1. AgInGa4Te8 in P312: ML-r²SCAN+rVV10 shifted to the HSE06 gap predicted onset above band gap 0.297 eV
2. Cu2NiTe6 in P-31m: ML-r²SCAN+rVV10 universal anisotropy index 0.97
3. K2GdCl5 in Pnma, at 300 K: ML-r²SCAN+rVV10 lattice thermal conductivity in 100 nm grains 0.59 W/(m K)
4. Sr2TeS in Pmn2_1, at T = 300 K: ML-r²SCAN+rVV10 lattice thermal diffusivity 2.54 mm²/s
5. CaLa2Rh2 in P4/mbm: ML-r2SCAN absorption of a small sphere in water (700 to 1350 nm) 4.54 μm²/μm³
6. NaMgN in P63/mmc: ML-HSEsol predicted least direct gap 2.07 eV
7. ZrWB4 in Cmmm: ML-r2SCAN longitudinal sound speed 8.00 km/s
8. La6YMg2 in Fmmm, (113) surface: ML-r2SCAN tensile surface stress averaged over directions 0.49 N/m
9. Ag2PtBr6 in R-3: ML-r²SCAN with spin–orbit coupling conduction spin splitting 0.0 meV
10. GaVAu in P4/nmm: ML-r2SCAN log moment slope with log volume 3.35
11. Ca5Ge8Rh5Au7 in C2/m: ML-r2SCAN Young's modulus 105 GPa
12. TiSb2Mn2S6 in C2/m: ML-r2SCAN states at the Fermi level 0.279 per eV per atom
13. MgGeAsP in I212121: ML-GW (G₀W₀@r²SCAN) predicted band gap with spin-orbit coupling 2.11 eV
14. C20H14BCo in P2_1: ML-r²SCAN+rVV10 shifted to the HSE06 gap onset of direct absorption at 10 per μm 3.65 eV
15. a-Zn0.69Ge0.31O0.89N0.28: ML-r²SCAN+rVV10 (remark: a learned potential made the glass) mean bond length 1.959 Å
16. manganese dicyanamide (MnC4N6): ML-r²SCAN shifted to the HSE06 gap direct absorption at 589 nm 0.0 per μm
17. MgCrSF5 in P1: ML-r²SCAN+U Curie Weiss temperature -1 K
18. Fd-3m Ti2C(111) on Pnma NaMgF3(101): ML-r²SCAN+rVV10 with HSE06 band edges (remark: this method failed a lab check) hole barrier 7.40 eV
19. NbIr3 in Pm-3m: ML-r2SCAN states at the Fermi level 0.310 per eV per atom
20. Sr2TiTe4 in P21/m: ML-r²SCAN with spin–orbit coupling conduction spin splitting coefficient α 0.0000 eV Å
21. BaSr2TiAs2O12 in C2/c, at T = 300 K: ML-r2SCAN four phonon percent of heat carrying phonons scattering 16.6
22. Cu3PSe2O2 in Pmn2_1: ML-r2SCAN largest longitudinal d 7.5 pC/N
23. HfZrMg2 in Im-3m: ML-r2SCAN reflectance (550 nm) 60.9 %
24. LaRh6Al3Si in P-6m2: ML-r2SCAN elastic constant (C13) 137 GPa